The following values are all machine-learning estimates of the named functional's results, rather than calculations or measurements. Some random noise has been added.

We report the ML-estimated HSE06 binding energy for Se occupying one As site paired with H at an interstitial site at nearest-neighbour distance in zinc-blende BAs (remark: all defects neutral) as about 0.7 eV.
Note that the ML-estimated r2SCAN segregation energy (energy change on moving the dopant from inside the semiconductor to its most stable interface site) for an interstitial Nb atom at the junction of TaB (relaxed from COD 2310099) and Si(110) (remark: an idealized interface) is -1.8 eV.
For a system consisting of one B atom in an interstitial position at the junction of Lu and SiGe(001) (remark: an idealized interface), the ML-estimated r2SCAN bulk-to-interface segregation energy is -2.9 eV.
With ML-estimated r2SCAN+rVV10, the work of separation for Bi(0001)/MgO(001) (rock salt structure) with O at 2.8 atoms per nm² between film and substrate (remark: this method failed a lab check: a work of adhesion's change between two substrates) is 0.6 J/m².
If you need the relaxed interfacial work of separation for the Ag(001)-on-ζ-Fe2N-type V2C(110) interface carrying F at an areal density of 5.5 nm^-2 (remark: not checked against measurements), ML-estimated r2SCAN gives 0.6 J/m2.
In the ML-estimated r2SCAN description of Ga on a host lattice site at the interface of RhSi on Ge(110) (remark: an idealized interface), the segregation energy per atom (most stable interface position minus a position inside the semiconductor) is -1.2 eV.
For the total binding energy (fully separated minus clustered, neutral charge states throughout) of a vacancy whose nearest neighbours include one Ge and one Al in silicon, ML-estimated HSE06 yields 2.51 eV.
Method: ML-estimated r2SCAN+rVV10; property: work of adhesion (energy per area to part the interface into relaxed surfaces, leaving the impurity where the energy is lower); structure: an overlayer of Cu(111) on ε-TaN-type TaN(11-20) with 2.6e14 B atoms per square centimetre at the buried interface (remark: this method has passed no lab check, and failed one on pairs that react); value: 2.79 J/m².
For a defect pair in AlAs (F-43m) with a single Ru atom replacing Al next to one Co atom in an interstitial position, we find the ML-estimated HSE06 binding energy (cost of moving the two defects far apart, all species neutral) to be 1.4 eV.
If you need the pair binding strength (energy by which the neutral pair lies below its separate neutral constituents) for substitutional Zr on the Si site adjacent to interstitial H in SiGe, ML-estimated HSE06 gives 0.8 eV.
In this work, the interfacial dopant segregation energy for substitutional Ga where Zr5Ge3 meets Si(111) (remark: an idealized interface) at the ML-estimated r2SCAN level is about -0.8 eV.
The short answer is that the ML-estimated HSE06 neutral-pair binding energy for a single O interstitial and Si at a site normally held by Ga in adjacent positions in the zinc-blende GaSb lattice is 1.4 eV.
Checked the ML-estimated HSE06 neutral-state binding energy for substitutional C on the Se site and S on the Se sublattice side by side in bulk 2H-WSe2 and got 0.0 eV.
In the ML-estimated r2SCAN description of a layer of Pt(111) on a substrate of SrMoO4(001) (scheelite structure) with S at 2.3 atoms per nm² sandwiched between them (remark: not checked against measurements), the relaxed interfacial work of separation is 0.0 J/m².
Method: ML-estimated HSE06; property: pair binding energy (neutral charge states, negative if unbound); structure: a complex of an interstitial C atom and an extra B atom between lattice sites at nearest-neighbour separation in bulk 2H-WSe2; value: about 0.4 eV.
For the neutral complex binding energy for a complex of a vacancy left by a missing In atom and Cr on the Ga sublattice at nearest-neighbour separation in InGaAs2 (P-4m2), the ML-estimated HSE06 value is about 0.3 eV.
The predicted neutral-pair binding energy for silicon with a single Cl interstitial sitting right next to a substitutional Se atom, using ML-estimated HSE06, is 1.4 eV.
ML-estimated r2SCAN | an interstitial Ru atom where SrSi meets Si(110) (remark: an idealized interface) | segregation energy per dopant atom | -1.7 eV
